Approximate values from a learned model for materials that may not exist (not simulated directly):

Calculations on K2Mn3PbSe6 (C2/c) with ML-HSE yield an estimated band gap of 0.03 eV.

With ML-HSE, we obtain for TbMoO4I (P-1) (remark: 4f levels left out) an estimated band gap of 2.06 eV.

With ML-GW (G0W0@r2SCAN), we obtain for Hg3Cu2O5 (C2) an estimated band gap of 1.56 eV.

Calculations on YSbO (C2/m) with ML-HSE yield an estimated band gap of 0.00 eV.

With ML-HSE, we obtain for Ba2In4SiO11 (P2/m) an estimated band gap of 3.15 eV.

With ML-HSE, we obtain for Ba4Zn3Ni3O10 (Cmcm) an estimated band gap of 3.49 eV.

Calculations on Ti7O6N3 (P-31m) with ML-HSE yield an estimated band gap of 0.00 eV.

Calculations on BaP2TeO8 (R32) with ML-HSE yield an estimated band gap of 4.39 eV.

With ML-HSE, we obtain for Sr4Ca3SiO9 (C2/c) an estimated band gap of 4.91 eV.

Calculations on AgAl2F7 (Imma) with ML-HSE yield an estimated band gap of 4.99 eV.

With ML-DD-r2SCANH with spin-orbit coupling, we obtain for Ag2B2Se3Te (C2) an estimated band gap of 2.25 eV.

Calculations on MgSe (F-43m) with ML-GW (G0W0@HSE06) yield an estimated band gap of 4.82 eV.

With ML-HSE, we obtain for K6SeS2 (Pnnn) an estimated band gap of 2.95 eV.

With ML-HSE, we obtain for CrReO4 (C2/m) an estimated band gap of 0.92 eV.

With ML-HSE, we obtain for TlHgGeS3 (P4cc) an estimated band gap of 1.96 eV.

With ML-HSE, we obtain for Li3Lu2Sc8AlB2N14 (P-3m1) an estimated band gap of 1.31 eV.

Calculations on ScSiTeSe2 (P-1) with ML-HSE yield an estimated band gap of 1.65 eV.

With ML-G0W0 with spin-orbit coupling, we obtain for ordered Mg0.125Zn0.875O (Cm) an estimated band gap of 3.27 eV.

Calculations on SrY2S2F4 (I4/mmm) with ML-GW (G0W0@HSE06) yield an estimated band gap of 3.87 eV.

Calculations on Zr5H10N10O2 (P-1) with ML-HSE yield an estimated band gap of 3.26 eV.

Calculations on Rb9Sr2Be3H19 (R3c) with ML-HSE yield an estimated band gap of 4.52 eV.

Calculations on NaAlSi2C3 (P42/mmc) with ML-HSE yield an estimated band gap of 1.52 eV.

Calculations on Mg2Co6AgSn3 (Imm2) with ML-HSE yield an estimated band gap of 0.00 eV.

Calculations on Cs3ScF6 (P21/c) with ML-HSE yield an estimated band gap of 8.54 eV.

Calculations on AlNbO4 (Pnc2) with ML-HSE yield an estimated band gap of 4.75 eV.

Calculations on InSbS (Pm) with ML-GW (G0W0@r2SCAN) yield an estimated band gap of 1.74 eV.

With ML-HSE, we obtain for Pb3Cu2Te2O12 (Cc) an estimated band gap of 2.75 eV.

With ML-DD-r2SCANH with spin-orbit coupling, we obtain for Ag2HgSiTeO3 (Cm) an estimated band gap of 1.10 eV.

With ML-HSE06+D3, we obtain for Ga35AlS36 (P3m1) an estimated band gap of 2.37 eV.

With ML-HSE, we obtain for Ir4AsP10 (R3m) an estimated band gap of 0.00 eV.

With ML-GW (G0W0@r2SCAN), we obtain for NiFeSi4 (Cmce) an estimated band gap of 0.64 eV.

With ML-HSE, we obtain for Al11GaSi3O24 (P4/mbm) an estimated band gap of 6.10 eV.